Surrogate-model predictions

Compound; Theory; Remark; Work of separation [J/m²]
fcc Au(110) deposited on tetragonal Pt₃Ge(101); estimated r²SCAN+rVV10; -; 2.53
I4/mmm Sr4As2O(101) on R-3m RbSmS2(0001); estimated r²SCAN+rVV10; -; 0.6
tetragonal CuAu(101) deposited on tetragonal Mo₅Ge₃(110); estimated r²SCAN+rVV10; -; 3.06
P-3m1 Ba5Ta4O15(0001) on P-3m1 TiS2(0001); estimated r²SCAN+rVV10; -; 0.45
cubic ErSb(100) deposited on fcc Co(111); estimated r²SCAN+rVV10; -; 2.38
rhombohedral RbHoSe₂(0001) deposited on aragonite-type NdBO₃(101); estimated r²SCAN+rVV10; -; 0.29
cubic ZrB₁₂(100) deposited on tetragonal Hf₃Ge₂(100); estimated r²SCAN+rVV10; -; 4.48
6H SiC(0001)B deposited on cubic ZrO₂(111); estimated r²SCAN+rVV10; -; 2.51
cubic LaNi₂(110) deposited on δ-NbN(100); estimated r²SCAN+rVV10; -; 2.3
L12 CuAu₃(110) deposited on orthorhombic Ca₃AsN(100); estimated r²SCAN+rVV10; this method failed a lab check: work of separation; 2.09
Fm-3m Cu(111) on Pnma GeSe(100); estimated r²SCAN+rVV10; this method failed a lab check: work of separation; 1.31
I41/amd Mo2N(100) on Cmcm YSi(010); estimated r²SCAN+rVV10; -; 2.26
cubic HoTl(110) deposited on orthorhombic Ni₂Ge(001); estimated r²SCAN+rVV10; -; 3.54
hexagonal YCu₅(11-21) deposited on tetragonal VNi₃(112); estimated r²SCAN+rVV10; -; 3.86
hexagonal LaGa₂(10-12) deposited on L10 NbIr(101); estimated r²SCAN+rVV10; -; 2.73
orthorhombic Ti₆Ge₅(011) deposited on trigonal CaI₂(0001); estimated r²SCAN+rVV10; this method failed a lab check: work of separation; 0.29